Neural-network predictions:

The (100) surface of P2Se3 (space group C2/m) (from the bulk band edges) was studied in ML-DFT-HSE06, where its ionisation energy equals 5.3 eV.
a-Se-Sb-As (29 at.% Sb and 11 at.% As, balance Se) was studied in ML-r2SCAN with HSE06's shift (remark: a learned potential made the glass; this method failed a lab check), where its estimated E$_{Tauc}$ equals 1.4 eV.
Within an ML model of a dielectric-dependent hybrid with spin–orbit coupling, the K$_{0.5}$Ag$_{0.5}$SbO$_{3}$–PbSnO$_{3}$ heterointerface, strained to KTa$_{0.25}$Nb$_{0.75}$O$_{3}$ (001) (remark: this method failed a lab check) is found to have a conduction band offset (PbSnO$_{3}$ relative to K$_{0.5}$Ag$_{0.5}$SbO$_{3}$) of 2.1 eV.
Within ML-r2SCAN+rVV10, Al$_{3}$Ga$_{3}$FeSi$_{3}$Pt$_{3}$ (space group Cc) is found to have an estimated bandgap of 0.0 eV.